1. Ti2YGe (space group Cmcm): ML-DFT-r2SCAN bulk modulus 92 GPa